At the ML-r2SCAN meta-GGA level, a-B₂₀Co₅₂Fe₂₁P₇ (remark: a learned potential made the glass) shows a mass per unit volume of 7.79 g cm⁻³.